Q: What does ML-r2SCAN meta-GGA give for Hf4 Sr3 [Immm]?
A: The electrical resistivity times electron MFP is 32 ×10⁻¹⁶ Ω m².